Estimated by a model fitted to DFT

formula & symmetry & case & functional & remark & result \\
\hline
ZB GaAs & - & pair made of As-site C and Ga-site Nb & ML-predicted HSE06 & - & pairing energy for neutral pair from neutral constituents (positive means attraction) 1.1 eV \\
CuAu-type In0.5Ga0.5As & - & pair made of As-site C and Ga-site K, atomically ordered alloy & estimated HSE06 & shallow levels aren't counted & transition level ε(-/2-) measured from the VBM 0.62 eV \\
β-Si3N4 & P63/m, #176 & pair made of N-site P and Si-site Zn & surrogate HSE06 & - & pairing energy for EF at the CBM (positive means attraction) -0.7 eV \\
2H-AlN & - & pair made of Al-site Mg and a N interstitial & ML-estimated HSE06 & - & pairing energy for Mg_Al′ + N_i× → (Mg_Al–N_i)′ (positive means attraction) 0.39 eV \\